Surrogate-model predictions

P63/mmc Er(10-10) on C2/c CaAl4O7(100) was studied in ML-estimated r²SCAN+rVV10 (remark: this method failed a lab check: work of separation), where its W_sep equals 1.8 J/m^2.

Within ML-estimated r²SCAN+rVV10, the Ta(110) [Im-3m]/YGe3(010) [Cmcm] interface is found to have a W_sep of 4.9 J/m^2.

the NaHF2(01-12) [R-3m]/SrSe(100) [Fm-3m] interface was studied in ML-estimated r²SCAN+rVV10, where its W_sep equals 0.4 J/m^2.

the GeTe(11-20) [R3m]/YF3(010) [Pnma] interface was studied in ML-estimated r²SCAN+rVV10, where its W_sep equals 0.3 J/m^2.

the MoC(10-10) [P-6m2]/YPt3(110) [Pm-3m] interface was studied in ML-estimated r²SCAN+rVV10, where its W_sep equals 4.6 J/m^2.

Au(001) on a MgWO4(−111) substrate was studied in ML-estimated r²SCAN+rVV10 (remark: this method failed a lab check: a work of adhesion's change between two substrates), where its W_sep equals 0.6 J/m^2.

the Ti4O5(101) [I4/m]/YOF(0001) [R-3m] interface was studied in ML-estimated r²SCAN+rVV10 (remark: this method failed a lab check: work of separation), where its W_sep equals 1.3 J/m^2.

Within ML-estimated r²SCAN+rVV10, RuAl(110) on LaInO3(100) (orthorhombic perovskite structure) (remark: this method failed a lab check: a work of adhesion's change between two substrates) is found to have a W_sep of 2.2 J/m^2.

the Sb(0001) [R-3m]/SnNb2O6(001) [C2/c] interface was studied in ML-estimated r²SCAN+rVV10 (remark: this method failed a lab check: work of separation), where its W_sep equals 0.3 J/m^2.

Within ML-estimated r²SCAN+rVV10, the Sr4As2O(101) [I4/mmm]/BN(0001) [P6_3/mmc] interface is found to have a W_sep of 0.4 J/m^2.

Within ML-estimated r²SCAN+rVV10, P42/nmc ZrO2(001) on Fdd2 Ag2O3(010) is found to have a W_sep of 2 J/m^2.

Within ML-estimated r²SCAN+rVV10, the V(110) [Im-3m]/GeSe(100) [Pnma] interface (remark: this method failed a lab check: work of separation) is found to have a W_sep of 2.8 J/m^2.

the ThIr5(10-10) [P6/mmm]/Bi2TeO6(010) [Cmce] interface was studied in ML-estimated r²SCAN+rVV10 (remark: this method failed a lab check: work of separation), where its W_sep equals 3.4 J/m^2.

Within ML-estimated r²SCAN+rVV10, the Os(0001) [P6_3/mmc]/InGaAs2(100) [P-4m2] [zincblende (110)] interface (remark: this method failed a lab check: work of separation) is found to have a W_sep of 2.7 J/m^2.

Pmmn Cu3Al(001) on Fm-3m NiSi2(111) was studied in ML-estimated r²SCAN+rVV10, where its W_sep equals 2.5 J/m^2.

Within ML-estimated r²SCAN+rVV10, P6/mmm YB2(10-10) on P63/mcm Sc5Si3(0001) is found to have a W_sep of 4.6 J/m^2.

Within ML-estimated r²SCAN+rVV10, the Ag2O3(010) [Fdd2]/KAuO2(001) [Pmmm] interface is found to have a W_sep of 0.8 J/m^2.

the ScGe(001) [Cmcm]/TaO2(110) [P4_2/mnm] interface was studied in ML-estimated r²SCAN+rVV10, where its W_sep equals 1.7 J/m^2.

the ZrO2(100) [P4_2/nmc]/B6P(10-11) [R-3m] interface was studied in ML-estimated r²SCAN+rVV10, where its W_sep equals 1.8 J/m^2.

Within ML-estimated r²SCAN+rVV10, the Ir(100) [Fm-3m]/LaMg(100) [Pm-3m] interface is found to have a W_sep of 4.7 J/m^2.

the Rh(111) [Fm-3m]/Li2O(111) [Fm-3m] interface was studied in ML-estimated r²SCAN+rVV10 (remark: this method failed a lab check: work of separation), where its W_sep equals 0.9 J/m^2.

the Mo2N(101) [I4_1/amd]/Co2AlSi2(0001) [P-3m1] interface was studied in ML-estimated r²SCAN+rVV10, where its W_sep equals 4.3 J/m^2.

the LaTe(100) [Fm-3m]/CuAu(110) [P4/mmm] interface was studied in ML-estimated r²SCAN+rVV10, where its W_sep equals 1.7 J/m^2.

Within ML-estimated r²SCAN+rVV10, I4/mcm CuAl2(211) on Pm-3m RbAu(110) (remark: this method failed a lab check: work of separation) is found to have a W_sep of 1.3 J/m^2.

Within ML-estimated r²SCAN+rVV10, the SrCN2(01-12) [R-3m]/ZnGeAs2(110) [I-42d] interface is found to have a W_sep of 0.8 J/m^2.

Within ML-estimated r²SCAN+rVV10, I41/amd Sn(101) on F-43m GaN(110) (remark: this method failed a lab check: work of separation) is found to have a W_sep of 1.3 J/m^2.

La(111) on a NiSi(011) substrate was studied in ML-estimated r²SCAN+rVV10 (remark: this method has passed no lab check, and failed one on pairs that react), where its W_sep equals 3.1 J/m^2.

the KBr(100) [Fm-3m]/Ba2ZrS4(001) [I4/mmm] interface was studied in ML-estimated r²SCAN+rVV10, where its W_sep equals 0.3 J/m^2.

Within ML-estimated r²SCAN+rVV10, the Ba2ZnN2(101) [I4/mmm]/Ga2AsP(100) [P-4m2] [zincblende (110)] interface is found to have a W_sep of 0.5 J/m^2.

the Fe3C(110) [Pnma]/V3B2(110) [P4/mbm] interface was studied in ML-estimated r²SCAN+rVV10, where its W_sep equals 5.6 J/m^2.

Within ML-estimated r²SCAN+rVV10, the NiGe(001) [Pnma]/BN(100) [F-43m] interface (remark: this method failed a lab check: work of separation) is found to have a W_sep of 2.2 J/m^2.

Within ML-estimated r²SCAN+rVV10, the ScNi2(100) [Fd-3m]/Nb4N5(001) [I4/m] interface is found to have a W_sep of 3.7 J/m^2.